formula & symmetry & case & theory & remark & transition level above valence band (0/-1) [eV] \\
\hline
AgGeSbO5 & C2/c & Si on Sb's site & ML-r²SCAN with HSE06 band edges & further charges may be stable & 1.2 \\
RbThF₅ & C2/c & O substituting for F & ML-HSE06 & further charges may be stable & 3.9 \\
GeO2 & Pbcn & Sb on Ge's site & ML-r²SCAN with HSE06 band edges & further charges may be stable & 4.0 \\
ordered ZnSnSb₁.₅P₀.₅ & Pc & Sb on the Zn site & ML-r²SCAN with HSE06 band edges & further charges may be stable & 0.6 \\
Ca₂Si & Pnma & Li substituting for Ca & ML-DD-RSH-CAM & further charges may be stable & 0.0 \\
W2SeS3 & P3m1 & Se vacancy & ML-HSE06 & further charges may be stable & 1.2 \\
Au₂O₃ & Fdd2 & Cl substituting for O & ML-HSE06 & further charges may be stable & 2.1 \\
strontium vanadate fluorapatite (Sr₅V₃O₁₂F) & - & Fe substituting for vanadium & ML-HSE06 & further charges may be stable & 2.8 \\